These calculated values have been blurred a little, so none is exact

At the approximate HSE06 level, a defect pair of a Ti atom occupying a Si lattice site and a Ge atom occupying a Si lattice site (Ti$_{\mathrm{Si}}$–Ge$_{\mathrm{Si}}$) in beta-Si$_{3}$N$_{4}$ in P6$_{3}$/m, hexagonal shows an E$_{bind}$ for Fermi level at the valence band maximum (energy cost of separating the pair) of -0.12 eV. At the approximate HSE06 level, a defect pair of a Zn vacancy and a Cu atom occupying a Zn lattice site (V$_{\mathrm{Zn}}$–Cu$_{\mathrm{Zn}}$) in B4 ZnO shows an E$_{bind}$ for Fermi level in the middle of the gap (energy cost of separating the pair) of -0.01 eV. At the approximate HSE06 level, a defect pair of an interstitial N atom and an interstitial N atom (N$_{\mathrm{i}}$–N$_{\mathrm{i}}$) in monoclinic HfO$_{2}$ (remark: N_i–N_i(-6) can rearrange into a lower defect; N_i–N_i(-6) is lower with its parts further apart; the host may rearrange around N_i–N_i(-6); N_i–N_i(-6) may not be converged; N_i(-3) can rearrange into a lower defect; the host may rearrange around N_i(-3); N_i can rearrange into a lower defect) shows an E$_{bind}$ for N$_{\mathrm{i}}^{3-}$ + N$_{\mathrm{i}}^{3-}$ → (N$_{\mathrm{i}}$-N$_{\mathrm{i}}$)$^{6-}$ (energy cost of separating the pair) of -1.83 eV. At the approximate HSE06 level, a defect pair of a C vacancy and a S atom occupying a C lattice site (V$_{\mathrm{C}}$–S$_{\mathrm{C}}$) in 4H-SiC shows a trap level E$_{t}$ − E$_{v}$ (1+/2+) of 1.71 eV. According to approximate HSE06, a defect pair of a Sn atom occupying a Ga lattice site and antisite As on the Ga sublattice (Sn$_{\mathrm{Ga}}$–As$_{\mathrm{Ga}}$) in zinc-blende GaAs in F$\bar{4}$3m, cubic has an E$_{bind}$ for Fermi level at the conduction band minimum (energy cost of separating the pair) of -0.31 eV. At the approximate HSE06 level, Au on Si's site next to interstitial Na in diamond cubic Si in Fd-3m shows an E$_{bind}$ for Au$_{\mathrm{Si}}^{1-}$ + Na$_{\mathrm{i}}^{1+}$ + e⁻ → (Au$_{\mathrm{Si}}$-Na$_{\mathrm{i}}$)$^{1-}$ (energy cost of separating the pair) of 1.07 eV. According to approximate HSE06, Si on Al's site in alpha-Al2O3 in R-3c (remark: some electrons of Si_Al(-2) may be the host's own; some electrons of Si_Al(-3) may be the host's own) has a trap level E$_{t}$ − E$_{v}$ (3-/2-) of 7.66 eV. According to approximate HSE06, a defect pair of interstitial N and interstitial N (N$_{\mathrm{i}}$–N$_{\mathrm{i}}$) in wurtzite AlN has a trap level E$_{t}$ − E$_{v}$ (1-/0) of 2.86 eV. At the approximate HSE06 level, a defect pair of a Be atom occupying a Ga lattice site and a Be atom occupying a Ga lattice site (Be$_{\mathrm{Ga}}$–Be$_{\mathrm{Ga}}$) in β-Ga$_{2}$O$_{3}$ shows an E$_{bind}$ for Be$_{\mathrm{Ga}}^{0}$ + Be$_{\mathrm{Ga}}^{0}$ → (Be$_{\mathrm{Ga}}$-Be$_{\mathrm{Ga}}$)$^{0}$ (energy cost of separating the pair) of 0.24 eV. According to approximate HSE06, a defect pair of a Ga vacancy and a Fe atom occupying a Ga lattice site (V$_{\mathrm{Ga}}$–Fe$_{\mathrm{Ga}}$) in wurtzite GaN has an E$_{bind}$ for Fe$_{\mathrm{Ga}}^{0}$ + V$_{\mathrm{Ga}}^{1+}$ → (Fe$_{\mathrm{Ga}}$-V$_{\mathrm{Ga}}$)$^{1+}$ (energy cost of separating the pair) of 0.24 eV. At the approximate HSE06 level, a defect pair of an interstitial H atom and a Be atom occupying a Ga lattice site (H$_{\mathrm{i}}$–Be$_{\mathrm{Ga}}$) in GaSb-I (remark: at or just beyond a band edge in HSE06) shows a trap depth E$_{c}$ − E$_{t}$ (2-/0) of -0.39 eV. At the approximate HSE06 level, a defect pair of a Zr atom occupying a Si lattice site and a S atom occupying an O lattice site (Zr$_{\mathrm{Si}}$–S$_{\mathrm{O}}$) in α-quartz SiO$_{2}$ in P3$_{2}$21, trigonal (remark: some electrons of S_O–Zr_Si(-2) may be the host's own) shows a trap level E$_{t}$ − E$_{v}$ (2-/1-) of 7.14 eV. According to approximate HSE06, a defect pair of a Sn atom occupying a Ge lattice site and a P atom occupying a Si lattice site (Sn$_{\mathrm{Ge}}$–P$_{\mathrm{Si}}$) in zinc-blende Si$_{0.5}$Ge$_{0.5}$ (alloy in an ordered configuration) (remark: P_Si–Sn_Ge(+1) can rearrange into a lower defect; P_Si(+1) can rearrange into a lower defect; Sn_Ge(0) can rearrange into a lower defect) has an E$_{bind}$ for P$_{\mathrm{Si}}^{1+}$ + Sn$_{\mathrm{Ge}}^{0}$ → (P$_{\mathrm{Si}}$-Sn$_{\mathrm{Ge}}$)$^{1+}$ (energy cost of separating the pair) of -0.18 eV. According to approximate r2SCAN, Cl interstitial migration in rutile SnO$_{2}$ (charge state +1) has a migration energy (E$_{m}$) parallel to [0 0 1] of 0.52 eV. At the approximate HSE06 level, a defect pair of a Cd vacancy and an Ag atom occupying a Cd lattice site (V$_{\mathrm{Cd}}$–Ag$_{\mathrm{Cd}}$) in cubic CdTe (remark: Ag_Cd–v_Cd(-3) is lower with its parts further apart; Ag_Cd–v_Cd can rearrange into a lower defect) shows a trap level E$_{t}$ − E$_{v}$ (3-/2-) of 1.42 eV. At the approximate HSE06 level, a defect pair of a substitutional P atom and a substitutional N atom (P$_{\mathrm{C}}$–N$_{\mathrm{C}}$) in diamond (C) shows an E$_{bind}$ for N$_{\mathrm{C}}^{1+}$ + P$_{\mathrm{C}}^{1+}$ → (N$_{\mathrm{C}}$-P$_{\mathrm{C}}$)$^{2+}$ (energy cost of separating the pair) of -0.56 eV. According to approximate HSE06, a defect pair of a Si atom occupying an In lattice site and a Si atom occupying a Ga lattice site (Si$_{\mathrm{In}}$–Si$_{\mathrm{Ga}}$) in CuAu-I ordered In$_{0.5}$Ga$_{0.5}$As (alloy in an ordered configuration) (remark: Si_Ga–Si_In(+2) can rearrange into a lower defect) has an E$_{bind}$ for Si$_{\mathrm{Ga}}^{1+}$ + Si$_{\mathrm{In}}^{1+}$ → (Si$_{\mathrm{Ga}}$-Si$_{\mathrm{In}}$)$^{2+}$ (energy cost of separating the pair) of -0.18 eV. According to approximate HSE06, La on Zr's site next to interstitial H in ZrSiO4 in I41/amd has an E$_{bind}$ for Fermi level at the valence band maximum (energy cost of separating the pair) of 0.19 eV. At the approximate HSE06 level, a defect pair of a W atom occupying a Hf lattice site and a Ga atom occupying a Hf lattice site (W$_{\mathrm{Hf}}$–Ga$_{\mathrm{Hf}}$) in ordered Hf$_{0.5}$Zr$_{0.5}$O$_{2}$ in Pc, monoclinic (alloy in an ordered configuration) (remark: a level of Ga_Hf–W_Hf may be missing) shows a trap level E$_{t}$ − E$_{v}$ (1-/0) of 3.59 eV. According to approximate HSE06, a defect pair of a N atom occupying an O lattice site and a F atom occupying an O lattice site (N$_{\mathrm{O}}$–F$_{\mathrm{O}}$) in HfSiO$_{4}$ in I4$_{1}$/amd, tetragonal has a trap level E$_{t}$ − E$_{v}$ (0/1+) of 2.59 eV. At the approximate HSE06 level, F on O's site next to a vacancy of La in rhombohedral LaAlO3 in R-3c shows a trap level E$_{t}$ − E$_{v}$ (1+/2+) of 0.12 eV. According to approximate r2SCAN, H interstitial migration in fluorite-type CaF$_{2}$ (charge state +1) has a migration energy (E$_{m}$) for three-dimensional transport of 0.51 eV. At the approximate HSE06 level, a defect pair of a Nb atom occupying a Ti lattice site and a Mg atom occupying a Ti lattice site (Nb$_{\mathrm{Ti}}$–Mg$_{\mathrm{Ti}}$) in rutile TiO$_{2}$ in P4$_{2}$/mnm, tetragonal (remark: sensitive to the host's soft mode) shows an E$_{bind}$ for Fermi level at the host's own trapped electron's level (energy cost of separating the pair) of -0.15 eV. At the approximate HSE06 level, Al on Zr's site next to Si on Zr's site in monoclinic ZrO2 in P21/c shows an E$_{bind}$ for Al$_{\mathrm{Zr}}^{0}$ + Si$_{\mathrm{Zr}}^{0}$ → (Al$_{\mathrm{Zr}}$-Si$_{\mathrm{Zr}}$)$^{0}$ (energy cost of separating the pair) of 0.74 eV.